## hexagonal LaP7O19 (P-6c2, #188)
ML-r2SCAN shifted to the HSE06 gap results
photon energy at which the direct absorption coefficient reaches 1 μm⁻¹: 7.65 eV